Learned estimates of DFT results for known or invented materials

Compound; Space group; System; Functional; Remark; (+/0) level relative to the valence band maximum [eV]
SrSc2O4 (strontium scandate); C2/m; Si replacing Sc; ML-HSE06 hybrid DFT; further charges may be stable; 4.73
Li5TaO5; C2/m; Zn replacing Ta; ML-DD-RSH-CAM; further charges may be stable; 1.80
Al4TiO8; C2/m; F replacing O; ML-r2SCAN with HSE06 band edges; further charges may be stable; 3.29
TmCuB5O10; Ibam; O interstitial; ML-HSE06 hybrid DFT; "further charges may be stable; 4f levels left out"; 0.67
Ga3AlN4; P-43m; W replacing Ga; ML-DD-RSH-CAM; further charges may be stable; 3.74
Sr4Nb2O9; P63/m; La replacing Sr; ML-r2SCAN with HSE06 band edges; further charges may be stable; 4.35
Hg2CdZnS4; I-42m; interstitial H; ML-HSE06 hybrid DFT; further charges may be stable; 1.38
GeSi2O6; C2/c; Na on Ge's site; ML-HSE06 hybrid DFT; further charges may be stable; 1.29
Zn2GeO4 (zinc germanate); I-42d; I replacing O; ML-r2SCAN with HSE06 band edges; further charges may be stable; 3.73
InSbO4; P21/c; Si on Sb's site; ML-HSE06 hybrid DFT; further charges may be stable; 0.72
Bi2MgSe4; R-3m; Tm replacing Mg; ML-HSE06 hybrid DFT; "further charges may be stable; 4f levels left out"; 1.20
LiGaCl4; P-42c; V on Li's site; ML-HSE06 hybrid DFT; further charges may be stable; 3.97
Ba3Al3As5; R-3c; Eu on Ba's site; ML-r2SCAN+rVV10 with HSE06 band edges; further charges may be stable; 0.27
tetragonal terbium pyrogermanate; -; O interstitial; ML-r2SCAN with HSE06 band edges; "further charges may be stable; 4f levels left out"; 1.36
ScTa7O19; P-6c2; O vacancy; ML-DD-RSH-CAM; further charges may be stable; 4.70
Ba2Y2O5; C2/m; K replacing Ba; ML-DD-RSH-CAM; further charges may be stable; 1.24